Machine-learning estimates for possibly hypothetical materials:

With ML-r²SCAN+rVV10 shifted to the HSE06 gap, we obtain for Rb2ZrMn2SBr10 (P21) a direct optical absorption coefficient α at λ = 589 nm of 3.9 per μm.
With ML-r²SCAN+rVV10 shifted to the HSE06 gap, we obtain for S10H10FN2O2Ga (C2/c) a direct optical absorption coefficient α at λ = 589 nm of 0.0 per μm.
With ML-r²SCAN+U shifted to the HSE06 gap, we obtain for YBi3Mn4O14 (R32) a direct optical absorption coefficient α at λ = 589 nm of 0.0 per μm.
Calculations on Rb5NpO6 (C2/m) with ML-r²SCAN shifted to the HSE06 gap yield a direct optical absorption coefficient α at λ = 589 nm of 0.0 per μm.
Calculations on Se21H14P2O3 (P21) with ML-r²SCAN+rVV10 shifted to the HSE06 gap yield a direct optical absorption coefficient α at λ = 589 nm of 0.0 per μm.
With ML-r²SCAN shifted to the HSE06 gap, we obtain for CaTiO3 (Pna21) a direct optical absorption coefficient α at λ = 589 nm of 0.0 per μm.
With ML-r²SCAN+rVV10 shifted to the HSE06 gap, we obtain for CH6LiN5O5 (P21/c) a direct optical absorption coefficient α at λ = 589 nm of 0.0 per μm.
With ML-r²SCAN shifted to the HSE06 gap, we obtain for BaZr4(AsO4)6 (R-3) a direct optical absorption coefficient α at λ = 589 nm of 0.0 per μm.